However they are worded, all statements below give machine-learned estimates of the named method's results, not calculations or measurements. Some random noise has been added.

Checked the ML-r²SCAN+rVV10 impurity-modified work of separation for the CuAu (101)/Co2Si-structured Ni$_{2}$Si (210) interface after the addition of 0.83 ML of F (remark: this method has passed no lab check, and failed one on pairs that react) and got 0.4 J/m2.
The value we adopt for the ML-r2SCAN work of adhesion (energy per area to part the interface into relaxed surfaces, leaving the impurity where the energy is lower) of the Al$_{3}$Sc (111)/TaN (001) (rock salt type) stack with a sheet density of 3.5e14 H atoms per cm² between the layers (remark: not checked against measurements) is 1.25 J/m2.
ML-r2SCAN puts the work of separation for Pb (001) in contact with TaN-ended TaN (11$\bar{2}$1) (ε-TaN type) across an interface containing S at an areal density of 3.8 nm^-2 (remark: not checked against measurements) at about 0.53 J/m2.
The short answer is that the ML-r²SCAN+rVV10 relaxed film-substrate work of separation for Al (001) deposited over an amount of N equivalent to 2/3 ML on Al$_{2}$O$_{3}$ (0001) (corundum type) (remark: this method failed a lab check: a work of adhesion's change between two substrates) is about 1.65 J/m2.
